Pb3Sb (P-4m2), (112) surface; ML-r²SCAN; work function 3.93 eV
Zn0.5Mg0.5S0.625Se0.375–In0.375Al0.625As0.9375P0.0625 heterointerface (substrate: AlAs0.4375P0.5625(001)); ML-HSE06 + spin-orbit coupling (remark: this method failed a lab check); hole barrier from the first layer into the second -1.60 eV
LaPt2Al2B (P4/mmm); ML-r²SCAN; plasma frequency 4.78 eV
P-3m1 CaMg2N2 (0001) with a F-43m InSb (110) overlayer; ML-r²SCAN+rVV10 with HSE06 band edges; valence offset (film less substrate) 0.48 eV
Mg4Hf2C (P-3m1, #164); ML-HSE06; predicted band gap 0.00 eV
c-BN (110) covered by YPd3; ML-r²SCAN with HSE06 band edges (remark: this method failed a lab check); electron barrier 2.48 eV
amorphous GeAsSe (atomic ratio Ge:As:Se = 32:19:49); ML-r²SCAN+D3 (remark: a learned potential made the glass); formation energy -0.09 eV/atom
TaPt2Cu2 (C2/m, #12); ML-r²SCAN; predicted band gap 0.00 eV
Gd2Y4Te4S3 (I4/m, #87); ML-r²SCAN; phonon-limited resistivity at 300 K 59 μΩ cm
BaSc2Co9 (R-3m, #166); ML-r²SCAN; predicted band gap 0.00 eV
In0.1875Al0.8125N–Cd0.25Zn0.75O heterointerface (substrate: Cd0.25Zn0.75O(0001)); ML-HSE06 + spin-orbit coupling (remark: this method failed a lab check); electron barrier from the first layer into the second -1.18 eV
Sr2OClF (P3m1); ML-r²SCAN+rVV10; hole mass 10.6 m_e